- amorphous Se0.77Al0.23: ML-r2SCAN+D3 (remark: a learned potential made the glass) ΔE_f -0.36 eV per atom
- triclinic CaSi2O5, point defect C_O: ML-r2SCAN with HSE06 band edges (remark: further charges may be stable) (0/-) level relative to the valence band maximum 3.36 eV